Machine-learning estimates, not calculations

crystal	space group	case	method	remark	result
wurtzite GaN	P63mc	Cu on Ga's site next to Mg on Ga's site	ML-predicted HSE06	shallow levels aren't counted	(0/-) thermodynamic transition level below the conduction band edge 2.82 eV
ferroelectric orthorhombic HfO<sub>2</sub>	-	La incorporated on the Hf sublattice paired with a vanadium interstitial defect	surrogate HSE06	-	pair binding energy (positive means attraction) for La<sub>Hf</sub> (q = -1) + vanadium<sub>i</sub> (q = +3) -> (La<sub>Hf</sub>–vanadium<sub>i</sub>) (q = +2) 0.79 eV
AlAs	-	Sn–Na defect pair (Sn<sub>Al</sub>–Na<sub>i</sub>)	ML-predicted HSE06	shallow levels aren't counted	(2+/0) thermodynamic transition level above the valence band edge 1.87 eV
AlN	-	Sc<sub>i</sub> diffusion, charge state +3	ML-predicted r²SCAN	-	migration barrier 1.66 eV
α-Al<sub>2</sub>O<sub>3</sub>	-	Ta–H defect pair (Ta<sub>Al</sub>–H<sub>i</sub>)	estimated HSE06	-	pair binding energy (positive means attraction) for Fermi energy at the valence band edge -0.72 eV
α-quartz SiO2	P3221	O on Si's site next to interstitial N	ML-predicted HSE06	-	pair binding energy (positive means attraction) for O<sub>Si</sub> (q = -2) + N<sub>i</sub> (q = -1) -> (O<sub>Si</sub>–N<sub>i</sub>) (q = -3) 0.3 eV
GaAs	-	Be–H defect pair (Be<sub>Ga</sub>–H<sub>i</sub>)	ML-estimated HSE06	-	pair binding energy (positive means attraction) for Fermi energy at the valence band edge 0.74 eV
monoclinic Ga<sub>2</sub>O<sub>3</sub>	-	Ca–Nb defect pair (Ca<sub>Ga</sub>–Nb<sub>Ga</sub>)	ML-HSE06	-	pair binding energy (positive means attraction) for Ca<sub>Ga</sub> (q = 0) + Nb<sub>Ga</sub> (q = +2) -> (Ca<sub>Ga</sub>–Nb<sub>Ga</sub>) (q = +2) 0.5 eV
zinc-blende Si<sub>0.5</sub>Ge<sub>0.5</sub>	-	Ag–Sb defect pair (Ag<sub>Ge</sub>–Sb<sub>Si</sub>), alloy in an ordered configuration	ML-predicted HSE06	-	pair binding energy (positive means attraction) for neutral pair from neutral constituents 1.38 eV
C	Fd-3m	Fe migration by the interstitial mechanism, diamond-cubic, charge +3	ML-estimated r²SCAN	-	migration barrier 1.94 eV
tetragonal SrTiO3	I4/mcm	As on Sr's site next to a vacancy of Sr	ML-HSE06	shallow levels aren't counted	(-/3-) thermodynamic transition level below the conduction band edge 0.52 eV
cubic BN	-	Lu–vacancy defect pair (Lu<sub>B</sub>–Va<sub>N</sub>)	ML-estimated HSE06	shallow levels aren't counted	(2+/+) thermodynamic transition level above the valence band edge 1.12 eV